Surrogate-model predictions for materials that may not exist:

BaMg2P2 (P-3m1)
functional: ML-r2SCAN+rVV10 and r2SCAN
binding energy of the hole polaron: 38 meV

amorphous Se40C37N13H10 (2.690 g/cc)
functional: ML-r2SCAN+rVV10
remark: a learned potential made the glass
average bond length: 1.905 angstrom

AlY2Se3 (No. 164)
functional: ML-r²SCAN
interband ε_2 at 0.5 eV: 17.8

Sc3Ni2PtGa3 (P-62m)
functional: ML-r²SCAN
ρ_0λ along the best axis: 8.2 ×10⁻¹⁶ Ω m²

K3Pr2Y2Co8Sn3Sb2 (No. 65)
functional: ML-r²SCAN
CIELAB lightness L*: 72.6

Ca2AuGa3 (No. 69)
functional: ML-r²SCAN
interband ε_2 at 1 eV: 18.2

Yb2Ni3CuAs4 (No. 115)
functional: ML-r²SCAN
solar-weighted absorptance of an optically thick sample: 43.6 %

Ti2TaMn3 (No. 123)
functional: ML-r²SCAN
energy of cohesion: 4.63 eV/atom